| Crystal | Theory | Electron Schottky barrier [eV] |
|---|---|---|
| Co(0001) deposited on YAlO3(100) | ML-r2SCAN+rVV10 with HSE06 band edges | 3.26 |
| Ti(0001) deposited on CuAlO2(01−12) | ML-r2SCAN+rVV10 with HSE06 band edges | 1.64 |
| Pd(001) on ScPO4(100) (zircon structure) | ML-r2SCAN+rVV10 with HSE06 band edges | 2.61 |
| Bi(0001) deposited on Sr-terminated SrZrO3(010) | ML-r2SCAN+rVV10 with HSE06 band edges | 3.04 |
| Ce(001) deposited on CdF2(111) | ML-r2SCAN+rVV10 with HSE06 band edges | 0.02 |
| CuAu(101) on Li2CO3(001) (zabuyelite structure) | ML-r2SCAN+rVV10 with HSE06 band edges | 4.33 |
| Ir(111) deposited on LaAlO3(11−20) | ML-r2SCAN+rVV10 with HSE06 band edges | 2.13 |
| In(101) deposited on K-terminated KMgF3(001) | ML-r2SCAN+rVV10 with HSE06 band edges | 4.47 |
| Cu(001) on KTaO3(110) (cubic perovskite structure) | ML-r2SCAN+rVV10 with HSE06 band edges | -0.38 |
| Zn(0001) deposited on LaScO3(001) | ML-r2SCAN+rVV10 with HSE06 band edges | 2.32 |
| TiN(001) deposited on ZnGa2O4(001) | ML-r2SCAN+rVV10 with HSE06 band edges | 0.03 |
| Al3Sc(111) on Sr-ended SrZrO3(101) (orthorhombic perovskite structure) | ML-r2SCAN+rVV10 with HSE06 band edges | 1.03 |
| Cu3Au(111) on MgO(001) (rock salt structure) | ML-r2SCAN+rVV10 with HSE06 band edges | 3.89 |
| Pb(111) deposited on PbWO4(001) | ML-r2SCAN+rVV10 with HSE06 band edges | 0.97 |
| CuAu(101) deposited on Sr-terminated SrHfO3(101) | ML-r2SCAN+rVV10 with HSE06 band edges | 2.98 |
| CuZn(110) deposited on Li2O(110) | ML-r2SCAN+rVV10 with HSE06 band edges | 3.58 |